compound  symmetry  functional  remark  result
Ag5Zn2Mg5La2Ca2  Ima2  ML-r²SCAN  -  bulk modulus K 50 GPa
Sn5Pd3Sc2  Cmc21  ML-r²SCAN  -  estimated energy gap 0.0 eV
Zn2HgTe3  Cmc21  ML-HSE  -  estimated energy gap 1.5 eV
SnPd6Y12  Im-3  ML-r²SCAN  -  modulus of rigidity (G) 25 GPa
I-42m Cu2ZnGeS4(001) on F-43m GaAs(110)  -  ML-r²SCAN+rVV10 with HSE06 band edges  -  valence band lineup (film measured from the substrate) 0.1 eV
Ti7Sn3O20  I41md  ML-r²SCAN+U  -  bulk modulus K 217 GPa
Cu(111) [Fm-3m] on a Xe(100) [Fm-3m] substrate  -  ML-r²SCAN+rVV10 with HSE06 band edges  this method failed a lab check  n-type Schottky barrier 3.2 eV
glassy In-Sn-Ge-Si-O (cation ratio In:Sn:Ge:Si = 47:24:19:10)  -  ML-r²SCAN+rVV10  a learned potential made the glass  material density 5.9 g/cm³